Estimated by a model fitted to DFT

| Crystal | Method | Remark | Interfacial work of separation [J m-2] |
|---|---|---|---|
| cubic PbTiO₃(100)/K₂HgO₂(001) interface | surrogate r2SCAN+rVV10 | - | 1.8 |
| TlAlF₄(001)/CaWO₄(001) interface | surrogate r2SCAN+rVV10 | - | 0.31 |
| Sb(0001)/GdTaO₄(010) interface | surrogate r2SCAN+rVV10 | this method failed a lab check: work of separation | 0.27 |
| NiB(111)/Li(100) interface | surrogate r2SCAN+rVV10 | - | 2.14 |
| Ca₂Pt₃O₈(0001)/RbLaO₂(0001) interface | surrogate r2SCAN+rVV10 | - | 0.95 |
| Na(110)/SrBiO₃(010) interface | surrogate r2SCAN+rVV10 | this method failed a lab check: work of separation | 1.91 |
| Cu(111)/SiC(110) [F-43m] interface | surrogate r2SCAN+rVV10 | this method failed a lab check: work of separation | 2.87 |
| P4/mmm TaRu(111) on F-43m GaP(100) | surrogate r2SCAN+rVV10 | this method failed a lab check: work of separation | 3.59 |
| BAs(110)/SrHfO₃(001) interface | surrogate r2SCAN+rVV10 | - | 1.94 |
| P3121 Se(10-10) on Pnma LaBO3(100) | surrogate r2SCAN+rVV10 | - | 0.46 |
| bcc W(110)/SrPd₅(10-10) interface | surrogate r2SCAN+rVV10 | - | 4.55 |
| Pm-3m LuPd(110) on I4/mcm Ta2Si(101) | surrogate r2SCAN+rVV10 | - | 3.01 |
| Cu(110)/SrWO₄(112) interface | surrogate r2SCAN+rVV10 | this method failed a lab check: work of separation | 0.83 |
| Sb(0001) on K-ended KMgF3(001) (cubic perovskite structure) | surrogate r2SCAN+rVV10 | this method failed a lab check: a work of adhesion's change between two substrates | 0.19 |
| LaBi(100)/Na₂PtO₂(001) interface | surrogate r2SCAN+rVV10 | this method failed a lab check: work of separation | 0.99 |
| TaB₂(10-11)/CoGa₃(100) interface | surrogate r2SCAN+rVV10 | - | 2.77 |